Machine-learning estimates, not calculations

Calculations on a pair made of Si on the Al site and Y on the Al site (Si_Al–Y_Al) in θ-Al2O3 with ML-estimated DFT-HSE06 (remark: shallow levels aren't counted) yield a (+/−) charge transition level above the VBM of 5.93 eV.
With ML-estimated DFT-HSE06, we obtain for a pair made of Na on the Ga site and P on the N site (Na_Ga–P_N) in wurtzite GaN (remark: shallow levels aren't counted) a (−/2−) charge transition level above the VBM of 1.87 eV.
Calculations on a pair made of Re on the Zr site and Li in an interstitial position (Re_Zr–Li_i) in ZrHfO4 [Pc] (modeled as an ordered alloy) with surrogate DFT-HSE06 (remark: shallow levels aren't counted) yield a (4+/3+) charge transition level above the VBM of 2.44 eV.
Calculations on a pair made of Ga on the Zr site and W on the Zr site (Ga_Zr–W_Zr) in baddeleyite (ZrO2) with ML-DFT-HSE06 (remark: shallow levels aren't counted) yield a (2+/+) charge transition level above the VBM of 0.41 eV.